Rough figures, taken from calculations and perturbed at random

Within approximate hybrid DFT (HSE06), the hydrogen–oxygen complex (H_i–O_i) in α-quartz silicon(IV) oxide in P3_221 is found to have a binding energy (positive if they attract) (H_i(+1) + O_i(0) → H_i–O_i(+1)) of 0.2 eV. O on P's site next to interstitial H in zinc-blende GaP in F-43m was studied in approximate hybrid DFT (HSE06), where its binding energy (positive if they attract) (between neutral defects) equals 2.51 eV. Within approximate hybrid DFT (HSE06), the yttrium–hydrogen complex (Y_Hf–H_i) in monoclinic hafnium(IV) oxide is found to have a binding energy (positive if they attract) (Y_Hf(-1) + H_i(-1) → Y_Hf–H_i(-2)) of 0.03 eV. An aluminum–oxygen divacancy (VAl–VO) in α-aluminum(III) oxide was studied in approximate hybrid DFT (HSE06) (remark: v_Al can rearrange into a lower defect), where its binding energy (positive if they attract) (v_Al(-3) + v_O(+1) → v_Al–v_O(-2)) equals 0.98 eV. The chlorine–hydrogen complex (Cl_S–H_i) in 2H-tungsten(IV) sulfide in P6_3/mmc was studied in approximate hybrid DFT (HSE06), where its binding energy (positive if they attract) (between neutral defects) equals 1.39 eV. The aluminum–lanthanum complex (AlZr–LaHf) in ordered Hf0.5Zr0.5O2 in Pc (an ordered alloy) was studied in approximate hybrid DFT (HSE06) (remark: the host may rearrange around Al_Zr–La_Hf(+2); the host may rearrange around Al_Zr(+1); the host may rearrange around La_Hf(+2)), where its binding energy (positive if they attract) (Fermi level at the host's own trapped hole's level) equals 1.23 eV. C on O's site next to Si on Ga's site in beta-Ga2O3 in C2/m was studied in approximate hybrid DFT (HSE06) (remark: C_O–Si_Ga(+5) may not be converged; C_O(+5) may not be converged), where its binding energy (positive if they attract) (Fermi level at the host's own trapped hole's level) equals -0.67 eV. Ga on Si's site next to interstitial Na in diamond cubic Si in Fd-3m was studied in approximate hybrid DFT (HSE06), where its binding energy (positive if they attract) (Ga_Si(-1) + Na_i(+1) → Ga_Si–Na_i(0)) equals 1.09 eV. Within approximate hybrid DFT (HSE06), P on N's site next to a vacancy of Ga in wurtzite GaN in P63mc (remark: P_N–v_Ga(0) can rearrange into a lower defect; P_N–v_Ga can rearrange into a lower defect) is found to have a binding energy (positive if they attract) (between neutral defects) of 2.01 eV. Within approximate hybrid DFT (HSE06), the magnesium–vacancy complex (MgB–VB) in hexagonal boron nitride (remark: Mg_B–v_B(-3) may not be converged; Mg_B–v_B can rearrange into a lower defect; v_B can rearrange into a lower defect) is found to have a binding energy (positive if they attract) (Mg_B(-1) + v_B(-2) → Mg_B–v_B(-3)) of 0.52 eV. Within approximate hybrid DFT (HSE06), the strontium–vacancy complex (SrZr–VO) in baddeleyite (zirconium(IV) oxide) (remark: the host may rearrange around Sr_Zr(0)) is found to have a binding energy (positive if they attract) (between neutral defects) of 6.86 eV. The nitrogen–hydrogen complex (N_O–H_i) in B1 magnesium monoxide was studied in approximate hybrid DFT (HSE06) (remark: N_O–H_i(+4) may not be converged; N_O(+4) may not be converged), where its binding energy (positive if they attract) (Fermi level at the valence band's top) equals -0.77 eV. Within approximate hybrid DFT (HSE06), Te on As's site next to a vacancy of As in zinc-blende GaAs in F-43m (remark: Te_As–v_As can rearrange into a lower defect; v_As can rearrange into a lower defect) is found to have a binding energy (positive if they attract) (Te_As(+1) + v_As(+1) → Te_As–v_As(+2)) of -0.13 eV. The sulfur–titanium complex (SN–TiAl) in w-aluminium nitride was studied in approximate hybrid DFT (HSE06), where its binding energy (positive if they attract) (S_N(+1) + Ti_Al(0) → S_N–Ti_Al(+1)) equals 0.16 eV. Within approximate hybrid DFT (HSE06), Ga on In's site next to Ga on In's site in bixbyite In2O3 in Ia-3 is found to have a binding energy (positive if they attract) (between neutral defects) of -0.37 eV. Within approximate hybrid DFT (HSE06), the calcium–zirconium complex (CaY–ZrY) in bixbyite yttrium sesquioxide is found to have a binding energy (positive if they attract) (Ca_Y(-1) + Zr_Y(0) → Ca_Y–Zr_Y(-1)) of 0.38 eV. Within approximate hybrid DFT (HSE06), the boron–lithium complex (BBe–LiBe) in alpha-beryllium monoxide is found to have a binding energy (positive if they attract) (B_Be(+1) + Li_Be(0) → B_Be–Li_Be(+1)) of 0.4 eV. The germanium–silicon complex (GeSi–SiC) in 4H-carborundum in P6_3mc was studied in approximate hybrid DFT (HSE06) (remark: Ge_Si–Si_C(+1) can rearrange into a lower defect), where its binding energy (positive if they attract) (Ge_Si(0) + Si_C(+1) → Ge_Si–Si_C(+1)) equals -0.21 eV. The nitrogen–vacancy complex (NO–VO) in hafnium(IV) silicate in I4_1/amd was studied in approximate hybrid DFT (HSE06) (remark: the host may rearrange around N_O–v_O(+7); N_O–v_O(+7) may not be converged; N_O(+5) may not be converged; the host may rearrange around N_O(+5)), where its binding energy (positive if they attract) (N_O(+5) + v_O(+2) → N_O–v_O(+7)) equals -2.22 eV. The lanthanum–lanthanum complex (LaZr–LaZr) in zircon (ZrSiO4) was studied in approximate hybrid DFT (HSE06), where its binding energy (positive if they attract) (Fermi level at the host's own trapped electron's level) equals -0.18 eV. Within approximate hybrid DFT (HSE06), the nitrogen–hydrogen complex (N_P–H_i) in zinc-blende indium monophosphide is found to have a binding energy (positive if they attract) (between neutral defects) of 1.11 eV. The niobium–vacancy complex (NbTi–VO) in rutile titanium(IV) oxide was studied in approximate hybrid DFT (HSE06) (remark: sensitive to the host's soft mode), where its binding energy (positive if they attract) (between neutral defects) equals -0.58 eV. Within approximate hybrid DFT (HSE06), the silver–vacancy complex (AgZn–VS) in zinc-blende ZnS is found to have a binding energy (positive if they attract) (Fermi level at mid-gap) of 1.39 eV. The aluminum–gallium complex (AlSn–GaSn) in rutile tin(IV) oxide was studied in approximate hybrid DFT (HSE06) (remark: the host may rearrange around Al_Sn–Ga_Sn(+1); a lower state of Al_Sn–Ga_Sn(+1) may be missing), where its binding energy (positive if they attract) (Fermi level at the valence band's top) equals 0.48 eV.